# A fitted model's guesses for possibly hypothetical materials

Crystal & Symmetry & Case & Functional & Remark & Result \\
\hline
wurtz-stannite Ag2CdGeS4 & - & nitrogen replacing germanium (NGe) & ML-HSE06 & further charges may be stable & acceptor ionization energy (0/-1) 1.16 eV \\
cubic Sc3InN (111) on top of SiC (110) (F-43m) & - & - & ML-r2SCAN+rVV10 with HSE06 band edges & this method failed a lab check & electron barrier height 0.45 eV \\
amorphous Si68Hf24Na8 oxide & - & - & ML-r2SCAN+rVV10 & a learned potential made the glass & per-atom formation energy -3.11 eV/atom \\
Mg3TeO6 & R-3 & fluorine replacing tellurium (FTe), at the allowed chemical potentials that minimize its formation energy & ML-r2SCAN with HSE06 band edges & further charges may be stable & formation energy for E_F in the middle of the band gap 7.96 eV \\
TiSrYbAlHfSe2 & P6_3/mmc & neutral selenium vacancy (VSe), selenium-rich environment & ML-r2SCAN & - & E_form 4.80 eV \\
monoclinic ZrSe3 (001) on top of orthorhombic PtGeSe (010) & - & - & ML-r2SCAN+rVV10 with HSE06 band edges & - & hole barrier from ZrSe3 into PtGeSe -0.13 eV \\
B2O3 (01−11) covered by Al3Sc (111) & - & - & ML-r2SCAN+rVV10 with HSE06 band edges & - & electron barrier height 2.92 eV \\
Ni8Ag7Rh8Au & P-4m2 & - & ML-r2SCAN & - & formation energy per atom 0.10 eV/atom \\
YTi3VFe3Cu4 & P4/mmm & - & ML-PBEsol & - & estimated bandgap energy 0.00 eV \\
YTiAsO6 & P312 & - & ML-r2SCAN+rVV10, without spin-orbit coupling, over all directions & - & electron band mass 1.10 m_e \\
Mo2N & P-31m & - & ML-r2SCAN & - & Drude plasma frequency 4.30 eV \\
amorphous Ge17Sb8Te75 (at.%) & - & - & an ML model of a learned potential & - & density (d) 5.57 g cm⁻³ \\
ScAu3 & P2 & - & ML-r2SCAN & - & formation energy per atom -0.66 eV/atom \\
P21/m HfSe3(101) on Fd-3m Ge(111), fit 2 & - & - & ML-r2SCAN+rVV10 with HSE06 band edges & - & hole barrier from HfSe3 into Ge -0.20 eV \\
CsCeZnSe2S(001) & Cmcm & from the bulk band edges & ML-r2SCAN & - & VBM depth below vacuum 3.36 eV \\
NdInGa4O9 & P6_3/mmc & - & ML-r2SCAN+rVV10 & - & bulk modulus B 192 GPa \\
amorphous Sn11Ge49Se40 (at.%) & - & - & ML-r2SCAN & a learned potential made the glass & static dielectric constant ε_0 27.1 \\
amorphous B9Te34Se57 (at.%) & - & - & ML-r2SCAN+rVV10 & a learned potential made the glass & mass per unit volume 4.72 g cm⁻³ \\
ZrGa2/Si (110) contact, with Bi segregation & - & - & ML-r2SCAN with HSE06 band edges & this method failed a lab check & electron barrier height 0.28 eV \\
film of cubic V3Sb (100) on cubic GaAs (111)A, lattice match 2 & - & - & ML-r2SCAN+rVV10 & this method failed a lab check & ideal work of separation 2.65 J/m² \\
Fe3Co3Ni2Sb8 & P-3m1 & - & ML-HSE06 & - & estimated bandgap energy 0.00 eV \\
rhombohedral Al2O3 (01-12) on top of monoclinic AlNbO4 (20-1), lattice match 2 & - & - & ML-r2SCAN+rVV10 with HSE06 band edges & - & hole barrier from Al2O3 into AlNbO4 -0.81 eV \\
ordered Sc2Se1.5S1.5 & P-4 & at 300 kelvin & ML-r2SCAN+rVV10 & - & isotopically pure lattice thermal conductivity 3.01 W m⁻¹ K⁻¹ \\
Y4CuGa(010) & C2/c & - & ML-r2SCAN & - & specific surface energy 1.10 J/m² \\